{"compound": "ordered Ba₀.₅Ca₀.₅O", "space_group": "R3̄m", "system": "300 K", "method": "ML-r²SCAN", "isotopically pure lattice thermal conductivity [W/(m K)]": 3.2}
{"compound": "ordered Hf₀.₅Zr₀.₅I₄", "space_group": "P2", "system": "300 K", "method": "ML-r²SCAN", "isotopically pure lattice thermal conductivity [W/(m K)]": 0.4}
{"compound": "NaBi₃Te₂F₆", "space_group": "C2", "system": "temperature: 300", "method": "ML-r²SCAN+rVV10", "mean lattice thermal conductivity with one isotope of each element at 300 K by the Boltzmann equation in r2SCAN [W/(m K)]": 0.9}
{"compound": "Cs₄Tl₂PoTe₂F₂₁", "space_group": "P2₁", "method": "ML-r²SCAN", "mean lattice thermal conductivity with one isotope of each element at 300 K by the Boltzmann equation in r2SCAN [W/(m K)]": 0.32}
{"compound": "Ti₂Ni₂AsSb", "space_group": "I4̄2d", "system": "300 K", "method": "ML-r²SCAN", "isotopically pure lattice thermal conductivity [W/(m K)]": 13}
{"compound": "Si₂BiB₄AtO₁₁", "space_group": "P1̄", "method": "ML-r²SCAN+rVV10", "mean lattice thermal conductivity with one isotope of each element at 300 K by the Boltzmann equation in r2SCAN [W/(m K)]": 3}
{"compound": "Ni2MnF6", "space_group": "P42/mnm", "system": "at 300 K", "method": "ML-r²SCAN+U", "isotopically pure lattice thermal conductivity [W/(m K)]": 10}
{"compound": "AgHgGaS₃", "space_group": "Cm", "method": "ML-r²SCAN", "mean lattice thermal conductivity with one isotope of each element at 300 K by the Boltzmann equation in r2SCAN [W/(m K)]": 0.6}
{"compound": "Li₂Pb₂Te₃", "space_group": "R3̄m", "system": "temperature: 300", "method": "ML-r²SCAN+rVV10", "mean lattice thermal conductivity with one isotope of each element at 300 K by the Boltzmann equation in r2SCAN [W/(m K)]": 0.9}
{"compound": "BaBi₂Se₄", "space_group": "Imma", "system": "300 K", "method": "ML-r²SCAN", "isotopically pure lattice thermal conductivity [W/(m K)]": 0.9}
{"compound": "ZnAlON", "space_group": "Pna21", "system": "at 300 K", "method": "ML-r²SCAN+rVV10", "isotopically pure lattice thermal conductivity [W/(m K)]": 21}
{"compound": "Rb₂BiNpTe₄", "space_group": "P2/m", "method": "ML-r²SCAN", "mean lattice thermal conductivity with one isotope of each element at 300 K by the Boltzmann equation in r2SCAN [W/(m K)]": 1.3}